Properties predicted by machine learning for real and hypothetical materials:

ML-HSE run on RbTiAlNiF9 in Cm finished: refractive index = 1.44
ML-HSE run on AgNiF5 in P-1 finished: refractive index = 2.0
ML-r2SCAN+U+rVV10 and HSE06 run on cesium sodium scandium chloride (Cs2NaScCl6) in Fm-3m finished: refractive index = 1.67
ML-HSE run on Sr3SmInS6 in R-3c finished: refractive index = 2.3
ML-r²SCAN run on ZnGa2GeN4 in I-43m finished: refractive index = 2.4
ML-r²SCAN run on KRb3Nb6Sb2O22 in C2/m finished: refractive index = 2.1
ML-HSE run on MgZnMoWO8 in Pna21 finished: refractive index = 2.1
ML-PBEsol+U run on Ho5MoOs2O15 in P1 finished: refractive index = 2.6
ML-r²SCAN run on RbTeO3Cl in P21/m finished: refractive index = 1.7
ML-HSEsol, of the electrons alone, at long wavelengths run on Rh2Ge3Te3 in R-3 finished: refractive index = 4.2
ML-HSE run on PbLaAgSe3 in P4mm finished: refractive index = 3.1
ML-r²SCAN run on U2Ni2SeO7 in C2/c finished: refractive index = 2.6
ML-r2SCANh, of the electrons alone, at long wavelengths run on niobium oxyphosphate (NbO(PO4)) in Pnma finished: refractive index = 1.9
ML-HSE06, on the structure from r2SCAN+U, of the electrons alone, at long wavelengths run on LaLuCaTiO6 in P21 finished: refractive index = 2.1
ML-r2SCAN and r2SCAN+rVV10 run on BaTl2Te2Se2 in Cmc21 finished: refractive index = 3.1
ML-r2SCAN and r2SCAN+rVV10 run on Cd2ZnTe2S in Cmc21 finished: refractive index = 2.6
ML-r2SCAN, of the electrons alone, at long wavelengths run on cadmium orthoborate (Cd3(BO3)2) in R-3c finished: refractive index = 1.9
ML-HSE run on zirconium(IV) nitride (Zr3N4) in R-3m finished: refractive index = 2.9
ML-HSE06, on the structure from r2SCAN+U, of the electrons alone, at long wavelengths run on LaLuCuTiO6 in P1 finished: refractive index = 2.2
ML-HSE run on niobium dioxyfluoride (NbO2F) in Cc finished: refractive index = 2.0
ML-HSE run on Ag2CuPS4 in I-4 finished: refractive index = 2.5
ML-HSE06, of the electrons alone, at long wavelengths run on Lu4Tl4GaAl7O24 in I41/a finished: refractive index = 2.0
ML-r2SCAN and r2SCAN+rVV10 run on Hg3Se2Br2 in I213 finished: refractive index = 2.4
ML-HSE run on SnMo2O5 in C2/c finished: refractive index = 2.5